Estimates from a network trained on simulations for known or invented materials (not calculations).

Within ML-DD-RSH-CAM with spin-orbit coupling, Sr2GdVGe3O12 [P-1] is found to have an estimated bandgap energy of 5.97 eV. Cu2MoO3 [P63/m] was studied in ML-DFT-HSE06, where its estimated bandgap energy equals 1.08 eV. Within ML-GW (G0W0@r2SCAN), SrGdSiN3 [Cmce] is found to have an estimated bandgap energy of 3.42 eV. Within ML-DFT-HSE06, NbO(PO4) [P41212] is found to have an estimated bandgap energy of 4.44 eV. Cd3OF5 [P-1] was studied in ML-DFT-HSE06, where its estimated bandgap energy equals 2.76 eV. BaMoN3 [P2_1/c] was studied in ML-DD-r2SCANH with spin-orbit coupling, where its estimated bandgap energy equals 1.76 eV. Within ML-DFT-HSE06, Rb3LiCd2F9 [P-3m1] is found to have an estimated bandgap energy of 0.00 eV. Within ML-DFT-HSE06, C6H16N2S4W [P-1] is found to have an estimated bandgap energy of 3.09 eV. CoMnSe3 [P-3m1] was studied in ML-HSE06+D3, where its estimated bandgap energy equals 0.00 eV. Ba5Al4Sn2O7 [P-31c] was studied in ML-DFT-HSE06, where its estimated bandgap energy equals 0.94 eV. LaMg2PN4 [I-42m] was studied in ML-DFT-HSE06, where its estimated bandgap energy equals 3.53 eV. Within ML-DFT-HSE06, CsLiIn2Cl8 [R-3] is found to have an estimated bandgap energy of 5.09 eV. KBeInCl4 [P2_1/m] was studied in ML-DFT-HSE06, where its estimated bandgap energy equals 4.67 eV. Within ML-DFT-HSE06, Li3Sc2Cu6P8 [P1] is found to have an estimated bandgap energy of 0.00 eV. Within ML-DFT-HSE06, KNbH2Cl8 [P-1] is found to have an estimated bandgap energy of 3.41 eV. Nb2MnB2 [Immm] was studied in ML-DFT-HSE06, where its estimated bandgap energy equals 0.00 eV.